Machine-learning estimates, not calculations

estimated hybrid DFT (HSE06) gives a complex of substitutional tungsten on the yttrium site and substitutional beryllium on the yttrium site in cubic yttrium oxide a binding energy (positive if they attract) (Be_Y(-1) + W_Y(+3) → Be_Y–W_Y(+2)) of 1.48 eV.
estimated hybrid DFT (HSE06) predicts that Na on Hf's site next to interstitial N in monoclinic HfO2 (P21/c) has a binding energy (positive if they attract) (Fermi level at mid-gap) of 1.23 eV.